Estimates for ideal, clean interfaces

{"compound": "Fm-3m Al(111) on P63/mmc Ho(10-11)", "method": "ML-r²SCAN+rVV10", "interfacial work of separation [J/m^2]": 2.5}
{"compound": "I4/mcm Mo5Si3(101) on P42/mnm MnF2(100)", "method": "ML-r²SCAN+rVV10", "remark": "this method failed a lab check: work of separation", "interfacial work of separation [J/m^2]": 1.25}
{"compound": "AlSb (110) on top of CaTiO3 (100)", "method": "ML-r²SCAN+rVV10", "interfacial work of separation [J/m^2]": 0.91}
{"compound": "MgBr2 (0001) on top of Ag3AsS4 (010)", "method": "ML-r²SCAN+rVV10", "interfacial work of separation [J/m^2]": 0.22}
{"compound": "Fm-3m Na2S(110) on Pa-3 SrN2O6(110)", "method": "ML-r²SCAN+rVV10", "interfacial work of separation [J/m^2]": 0.46}
{"compound": "ScSi (111) on top of Ag (100)", "method": "ML-r²SCAN+rVV10", "interfacial work of separation [J/m^2]": 1.86}
{"compound": "Pm-3m NbO(100) on Fm-3m PbS(111)", "method": "ML-r²SCAN+rVV10", "remark": "this method failed a lab check: work of separation", "interfacial work of separation [J/m^2]": 1.47}
{"compound": "CaSO4 (001) on top of InSiTe3 (0001)", "method": "ML-r²SCAN+rVV10", "interfacial work of separation [J/m^2]": 0.23}
{"compound": "KErTe2 (10-14) on top of SrZn2P2 (10-11)", "method": "ML-r²SCAN+rVV10", "interfacial work of separation [J/m^2]": 0.5}
{"compound": "FePd (001) on top of Y2MoO6 (100)", "method": "ML-r²SCAN+rVV10", "remark": "this method failed a lab check: work of separation", "interfacial work of separation [J/m^2]": 2.06}
{"compound": "NiSi2 (111) on top of Ti2O3 (11-20)", "method": "ML-r²SCAN+rVV10", "interfacial work of separation [J/m^2]": 1.56}
{"compound": "MnPd (101) on top of Cr (110)", "method": "ML-r²SCAN+rVV10", "interfacial work of separation [J/m^2]": 3.5}